Estimates from a network trained on simulations for known or invented materials (not calculations)

Formula	Space group	Functional	Hole Fröhlich parameter αh
Sc₃AsO₆	P3̄m1, No. 164	ML-DFT-r2SCAN	4.0